Estimates, from a fitted model

For each compound: ML-estimated thermal conductivity [W/(m K)]; ML-estimated Debye temperature [K]
Ca0.984Sr0.02Mg0.982Fe0.011Mn0.003C2O6 is 5.4, 574
CsGa5S8 is 1.4, 261
KScCl4 (space group I41/a) is 1.5, 206
Ba2Co3As4WO14 is 1.6, 310
SnCd2 (space group Fm-3m) is 38, 173
InSb3(PO4)6 is 3.7, 431
Tb4Eu5 is 2.8, 126
SnCdF4 is 1.0, 231
Sc0.77Ti0.23CoSi is 4.9, 518
KFe5O8 is 5.6, 499
ScYbO3 is 4.3, 496
Ho1.97Ni0.03O3 is 7.5, 395
RbTlS (space group Pnma) is 0.70, 128
Cu1.96Se0.01S0.99 is 1.0, 259
Mo2RbS2 is 2.8, 223
Bi2SiS5 is 0.8, 218
Na3KBr4 is 1.9, 202
Y2Te3Mo2Se4 is 2.0, 201
Al0.66Ga0.34PO4 is 3.2, 460
Mg0.91Hg0.09Se is 1.7, 293
Sc0.89Eu0.11BO3 is 9, 632
Hf1.12Pd0.0392Ir0.9408Sb0.9 is 5.2, 265
RbLuTe2O8 is 2.7, 309
TlBr3 is 0.43, 104
WTl2N3 (space group C2/m) is 3.1, 174
MgSiS3 is 2.9, 390
Sm3Al5O12 is 8, 638
Eu2B5V3 is 12, 486
Zr0.67Ti0.33CoSi is 6.2, 463
Er7Fe2Te2 is 1.3, 198
Cu2LaCa2TaO8 is 2.8, 441
H3Ga is 6.0, 257